Q: What does ML-DFT-HSE06 give for the tin telluride SnTe2 [I-42d, no. 122]?
A: The birefringence Δn is 0.06.

Q: What does ML-r2SCAN+rVV10 give for VSeY [R-3m, no. 166]?
A: The magnetic moment is 0.00 μB per atom.